Surrogate-model predictions

ML-estimated r2SCAN+rVV10 run on NbRu(101) [P4/mmm]/RbN3(001) [I4/mcm] (remark: this method failed a lab check: work of separation) finished: work of separation = 1.91 J/m²
ML-estimated r2SCAN+rVV10 run on ZrN(100) [Fm-3m]/Fe(110) [Im-3m] finished: work of separation = 2.61 J/m²
ML-estimated r2SCAN+rVV10 run on P63/mmc ScTe(10-11) on Cmcm NiB(010) finished: work of separation = 2.3 J/m²
ML-estimated r2SCAN+rVV10 run on P-6m2 MoC(10-10) on P42/mnm ZnF2(100) (remark: this method failed a lab check: work of separation) finished: work of separation = 0.52 J/m²
ML-estimated r2SCAN+rVV10 run on Fm-3m Pd(110) on I-42d AgAlSe2(101) (remark: this method failed a lab check: work of separation) finished: work of separation = 2.16 J/m²
ML-estimated r2SCAN+rVV10 run on Ti(0001) [P63/mmc]/PbTi3O7(001) [P21/m] (remark: this method failed a lab check: work of separation) finished: work of separation = 3.74 J/m²
ML-estimated r2SCAN+rVV10 run on SrRuO3(100) [Pnma]/LaAlO3(11-20) [R-3c] (remark: this method failed a lab check: work of separation) finished: work of separation = 3.88 J/m²
ML-estimated r2SCAN+rVV10 run on ScAs(100) [Fm-3m]/Ni2Si(001) [Pnma] finished: work of separation = 2.05 J/m²
ML-estimated r2SCAN+rVV10 run on Ba3In2O6(001) [I4/mmm]/NiO(100) [Fm-3m] finished: work of separation = 1.19 J/m²
ML-estimated r2SCAN+rVV10 run on I4/mmm In(101) on I4/mmm NbPd3(112) finished: work of separation = 2.57 J/m²
ML-estimated r2SCAN+rVV10 run on SrP(10-10) [P-62m]/LaSF(001) [P4/nmm] finished: work of separation = 0.92 J/m²
ML-estimated r2SCAN+rVV10 run on Pd3B(001) [Pnma]/LaAlO3(110) [Pm-3m] (remark: this method failed a lab check: work of separation) finished: work of separation = 1.72 J/m²
ML-estimated r2SCAN+rVV10 run on Y-terminated YB2(11−21) (aluminium diboride structure) covered by V(110) (remark: this method has passed no lab check, and failed one on pairs that react) finished: work of separation = 2.6 J/m²
ML-estimated r2SCAN+rVV10 run on FePt(100) [P4/mmm]/LaN(100) [Fm-3m] (remark: this method failed a lab check: work of separation) finished: work of separation = 2.97 J/m²
ML-estimated r2SCAN+rVV10 run on P63/mmc La(0001) on Pnma Ru2Si(100) finished: work of separation = 4.17 J/m²
ML-estimated r2SCAN+rVV10 run on PtGe(011) [Pnma]/Al(100) [Fm-3m] finished: work of separation = 2.14 J/m²